{"formula": "Dy3TiMo4", "sg": "P21/m", "xc": "ML-r²SCAN", "remark": "4f levels left out", "estimated bandgap energy [eV]": 0.00}
{"formula": "Ca7VNb16O32", "sg": "Cm", "xc": "ML-r²SCANh", "formation energy [eV per atom]": -2.88}
{"formula": "CaPdF4", "sg": "I4/mcm", "case": "Pd and Ca on each other's sites, charge: 0", "xc": "ML-r²SCAN", "total energy change on exchanging the positions of two nearby atoms [eV]": 2.06}
{"formula": "SrBO2(OH)", "sg": "P21/c", "case": "(100) surface", "xc": "ML-r²SCAN", "VBM depth below vacuum [eV]": 6.03}
{"formula": "R-3m LiRhO2(0001)/P21/c HfO2(10-1) junction", "xc": "ML-r²SCAN+rVV10 with HSE06 band edges", "valence-band edge of LiRhO2 above that of HfO2 [eV]": 1.53}
{"formula": "Bi(01-12)/single-layer MoS2 junction", "xc": "ML-r²SCAN+rVV10", "unrelaxed interfacial cleavage energy [J m⁻²]": 0.36}
{"formula": "Er5Si3 on top of Si(001), with S segregated at the interface", "xc": "ML-r²SCAN with HSE06 band edges", "remark": "this method failed a lab check; 4f levels left out", "electron Schottky barrier [eV]": 0.21}
{"formula": "Rb3Ba2PuO6", "sg": "C2/m", "xc": "ML-r²SCAN+U", "remark": "without LO-TO splitting", "highest optical phonon frequency at Γ [cm⁻¹]": 523}
{"formula": "Y2C on top of 4H-SiC(000-1)", "xc": "ML-r²SCAN with HSE06 band edges", "remark": "this method failed a lab check", "electron Schottky barrier [eV]": 2.42}
{"formula": "Sr5Ge3 on top of InP(001)", "xc": "ML-r²SCAN with HSE06 band edges", "remark": "this method failed a lab check", "electron Schottky barrier [eV]": 0.22}
{"formula": "Sn(100) on MgO(001) (rock salt structure)", "xc": "ML-r²SCAN+rVV10", "remark": "this method failed a lab check", "interface separation energy [J m⁻²]": 0.43}
{"formula": "CaMgPd", "sg": "Pnma", "case": "(100) surface", "xc": "ML-r²SCAN", "r²SCAN ΔE_ads(H) [eV]": -0.49}
{"formula": "SrIr2O5", "sg": "P4/mmm", "xc": "ML-r²SCAN", "formation energy [eV per atom]": -1.31}
{"formula": "O2Pt2Co2In5", "sg": "P2/m", "case": "(001) surface", "xc": "ML-RPBE", "RPBE adsorption energy of CO [eV]": -0.72}
{"formula": "Cu3Li", "sg": "Cmmm", "xc": "ML-r²SCAN", "estimated bandgap energy [eV]": 0.00}
{"formula": "Ca3YFe4", "sg": "Cmcm", "case": "(021) surface", "xc": "ML-r²SCAN", "WF [eV]": 2.70}
{"formula": "Ra3Mo2O2(PO4)4", "sg": "P-1", "case": "(01-1) surface, from the bulk band edges", "xc": "ML-HSE", "VBM depth below vacuum [eV]": 6.53}
{"formula": "P-3m1 TiSe2(0001) on Pm-3m SmRh(110), fit 3", "xc": "ML-r²SCAN+rVV10", "remark": "this method failed a lab check", "work of separation per unit area [J m⁻²]": 1.71}
{"formula": "Li22Ca2ThTi11O38", "sg": "I4/m", "xc": "ML-r²SCAN", "effective mass of electrons [m_0]": 6.0}
{"formula": "U3Co8Ni5", "sg": "P4/mmm", "xc": "ML-r²SCAN+rVV10", "formation energy [eV per atom]": -0.08}
{"formula": "Mg3ZnGa8O16", "sg": "P-4m2", "case": "at 300 K", "xc": "ML-r²SCAN", "kL (no isotope scattering) [W m-1 K-1]": 20.9}
{"formula": "amorphous Hf64Al23Ba13 oxide", "xc": "ML-r²SCAN+rVV10", "remark": "a learned potential made the glass", "E [GPa]": 121}
{"formula": "TiN(110)/single-layer WSSe (S side down) junction", "xc": "ML-r²SCAN+rVV10 with HSE06 band edges", "remark": "this method failed a lab check", "electron Schottky barrier [eV]": 0.30}
{"formula": "Fm-3m Pt(111) on P42/mnm SnO2(100)", "xc": "ML-r²SCAN+rVV10", "remark": "this method failed a lab check", "work of separation per unit area [J m⁻²]": 1.46}
{"formula": "R-3m SnSb2Te4(0001)/P63/mmc MoTe2(0001) junction", "xc": "ML-r²SCAN+rVV10 with HSE06 band edges", "valence-band edge of SnSb2Te4 above that of MoTe2 [eV]": 0.46}
{"formula": "Tl5Ca", "sg": "C2/m", "xc": "ML-r²SCAN+rVV10", "shear modulus of elasticity [GPa]": 8.9}
{"formula": "MgIn on top of c-BN(110)", "xc": "ML-r²SCAN with HSE06 band edges", "remark": "this method failed a lab check", "electron Schottky barrier [eV]": 2.27}
{"formula": "melt-quenched amorphous Si28.8Al5.5O65.8", "xc": "ML-r²SCAN", "remark": "a learned potential made the glass", "formation energy per atom [eV per atom]": -2.93}
{"formula": "BaGe2P2", "sg": "P42mc", "case": "Ru(P)", "xc": "an ML model of the study of a defect (r²SCAN, against HSE06's band edges)", "remark": "further charges may be stable", "ΔHf of the defect at EF = E_VBM + Eg/2 in its most favorable growth limit [eV]": 2.78}
{"formula": "Mg7Ir2Au2", "sg": "P-1", "xc": "ML-r²SCAN", "formation energy [eV per atom]": -0.41}
{"formula": "La4Ge2N", "sg": "I4/mmm", "case": "paired La-on-N and N-on-La antisites, charge: 0", "xc": "ML-r²SCAN", "total energy change on exchanging the positions of two nearby atoms [eV]": 5.07}
{"formula": "SrCu4Al", "sg": "R-3c", "case": "(01-12) surface", "xc": "ML-r²SCAN", "surface energy per unit area [J m⁻²]": 1.06}